Predictions of a model fitted to DFT for materials that may not exist:

When an aluminum-for-zinc substitution in ZnSiAsP in I212121 is calculated with ML-r²SCAN with HSE06 band edges (remark: further charges may be stable), the transition level above valence band (+1/0) is 1.76 eV. We ran ML-DD-RSH-CAM on a tungsten-for-niobium substitution in YNbO4 (yttrium orthoniobate) in C2/c (remark: further charges may be stable) and found that its transition level above valence band (+1/0) is 4.33 eV. We ran ML-HSE06 on a niobium-for-zirconium substitution in beta-zirconium nitride bromide (remark: further charges may be stable) and found that its transition level above valence band (+1/0) is 2.11 eV. When an oxygen vacancy in LaCu2PuO2S2 in P4mm is calculated with ML-r²SCAN with HSE06 band edges (remark: further charges may be stable), the transition level above valence band (+1/0) is 1.44 eV.